Surrogate-model predictions

zirconium disilicide (001) [Cmcm]/Ag$_3$Sn(001) [Pmmn] by estimated r2SCAN+rVV10 → W$_{sep}$ 1.75 J/m²
vanadium(110) [Im-3m]/Th$_2$N$_2$Te(102) [I4/mmm] by estimated r2SCAN+rVV10 (remark: this method failed a lab check: work of separation) → W$_{sep}$ 1.95 J/m²